{"formula": "Ti₃Ba₂O₈", "sg": "Pmmn", "xc": "ML-r2SCAN meta-GGA", "electronic permittivity by r2SCAN": 4.75}
{"formula": "MnNb₂O₆ (manganese(II) niobate)", "sg": "P4₂/mnm", "xc": "ML-HSE06 hybrid DFT", "electronic permittivity": 5.43}
{"formula": "RaSb₂Cl₁₂", "sg": "P1", "xc": "ML-HSE06 hybrid DFT", "electronic permittivity": 3.03}
{"formula": "K2RbMn3F9", "sg": "Pnnm", "xc": "ML-r2SCAN meta-GGA", "electronic permittivity": 2.26}
{"formula": "Ho₂Ba₃O₆", "sg": "I4/mmm", "xc": "ML-r2SCAN meta-GGA", "electronic permittivity by r2SCAN": 3.89}
{"formula": "LaAsS₃", "sg": "Pna2₁", "xc": "ML-r2SCANh", "electronic permittivity": 7.44}
{"formula": "CrCa₂SbO₆", "sg": "Pnnm", "xc": "ML-r2SCAN meta-GGA", "electronic permittivity by r2SCAN": 4.31}
{"formula": "Sr₂CuTeO₆ (strontium copper tellurate)", "sg": "P-1", "xc": "ML-r2SCAN+U and HSE06", "electronic permittivity": 3.81}
{"formula": "MoZnSr₂O₆", "sg": "C2/c", "xc": "ML-r2SCAN meta-GGA", "electronic permittivity by r2SCAN": 4.84}
{"formula": "LuBiTe3", "sg": "R3m", "xc": "ML-HSE06 hybrid DFT", "electronic permittivity": 13.3}
{"formula": "Ca₂Sn (dicalcium stannide)", "sg": "Pnma", "xc": "ML-r2SCAN meta-GGA", "electronic permittivity": 14.4}
{"formula": "ordered MgSe₀.₅S₀.₅", "sg": "P4₂/mmc", "xc": "ML-r2SCAN and r2SCAN+rVV10", "electronic permittivity": 4.22}